| compound | symmetry | theory | remark | result |
|---|---|---|---|---|
| cubic antiperovskite Ca<sub>3</sub>PN(110)/β-BaCu<sub>4</sub>S<sub>3</sub>(011) heterojunction | - | ML-r2SCAN+rVV10 with HSE06 band edges | - | valence band offset ΔE<sub>v</sub> (positive if lower in BaCu<sub>4</sub>S<sub>3</sub>) 0.59 eV |
| Al0.6875Ga0.3125As0.6875P0.3125/In0.5Ga0.5P on GaAs(001) | - | ML-HSE06 + SOC | this method failed a lab check | conduction band offset ΔE<sub>c</sub> (positive if lower in Al<sub>0.6875</sub>Ga<sub>0.3125</sub>As<sub>0.6875</sub>P<sub>0.3125</sub>) 0.03 eV |
| Hf-Ga-Os compound Hf<sub>2</sub>GaOs<sub>5</sub> | Pbam | ML-r²SCAN | - | free-carrier plasma frequency 3.26 eV |
| 1L-ZrS<sub>2</sub>/Y(0001) interface | - | ML-r2SCAN+rVV10 with HSE06 band edges | this method failed a lab check | n-type SBH 0.44 eV |
| Li3Ca2TaO6 | C2/m | ML-r²SCAN | - | effective hole mass 2.56 m0 |
| Sr8Si3Ge9Ir10 | Cmc21 | ML-r²SCAN | - | free-carrier plasma frequency 2.12 eV |
| orthorhombic GeF<sub>2</sub>(101)/cubic BAs(111)B | - | ML-r2SCAN+rVV10 | this method failed a lab check | work of separation (WoS) 0.92 J/m2 |
| Sr-Ag-Zn compound Sr<sub>3</sub>AgZn<sub>3</sub> | C2/m | ML-r²SCAN | - | K<sub>0</sub> 30.6 GPa |
| magnesium protactinium tantalum oxide Mg<sub>3</sub>PaTa<sub>5</sub>O<sub>18</sub> | P321 | ML-r²SCAN | without LO-TO splitting | ω<sub>max</sub>(Γ) 872 1/cm |
| sodium cobalt chromium fluoride NaCoCrF<sub>6</sub> | C2 | ML-r2SCAN+U | - | effective hole mass 35 m0 |
| melilite-type Sr<sub>2</sub>ZnGe<sub>2</sub>OS<sub>6</sub> | - | ML-r²SCAN | without LO-TO splitting | ω<sub>max</sub>(Γ) 683 1/cm |
| Zn0.1875Mg0.8125Te/CdS0.3125Te0.6875 on CdTe(001) | - | ML-HSE06 + SOC | this method failed a lab check | valence band offset ΔE<sub>v</sub> (positive if lower in CdS<sub>0.3125</sub>Te<sub>0.6875</sub>) -0.37 eV |